Estimated by a model fitted to DFT

{"formula": "3C-carborundum", "sg": "F-43m, no. 216", "case": "(Fᵢ–Mg(Si)) defect complex", "xc": "estimated DFT-HSE06", "E_b (p-type limit, E_F = E_v, positive means attraction) [eV]": 1.57}
{"formula": "rutile SnO2", "sg": "P42/mnm", "case": "Si on Sn's site next to Zr on Sn's site", "xc": "surrogate DFT-HSE06", "E_b ((Si(Sn)-Zr(Sn))•• from Si(Sn)• + Zr(Sn)•, positive means attraction) [eV]": 0.2}
{"formula": "β-gallium sesquioxide", "case": "(Oᵢ–P(Ga)) defect complex", "xc": "ML-estimated DFT-HSE06", "remark": "shallow levels aren't counted", "(0/2+) CTL above the VBM [eV]": 2.24}
{"formula": "hafnium(IV) oxide", "sg": "P2₁/c, no. 14", "case": "interstitial chromium (Crᵢ) diffusion, monoclinic, net charge 0", "xc": "ML-predicted DFT-HSE06", "migration barrier [eV]": 2.61}
{"formula": "theta-aluminum(III) oxide", "case": "(Coᵢ–Te(O)) defect complex", "xc": "ML-DFT-HSE06", "E_b ((Te(O)-Coᵢ)× from Te(O)× + Coᵢ×, positive means attraction) [eV]": 0.57}
{"formula": "zinc-blende GaAs", "sg": "F-43m", "case": "Ga on As's site next to interstitial vanadium (V, which isn't a vacancy)", "xc": "estimated DFT-HSE06", "E_b ((Ga(As)-vanadiumᵢ)× from Ga(As)′ + vanadiumᵢ•, positive means attraction) [eV]": 1.55}
{"formula": "zirconium(IV) oxide", "sg": "P2₁/c, no. 14", "case": "interstitial cobalt (Coᵢ) diffusion, monoclinic, singly positive", "xc": "estimated DFT-HSE06", "migration barrier [eV]": 2.62}
{"formula": "zinc-blende ZnS", "case": "(Se(S)–C(Zn)) defect complex", "xc": "surrogate DFT-HSE06", "remark": "shallow levels aren't counted", "(2-/0) CTL above the VBM [eV]": 2.84}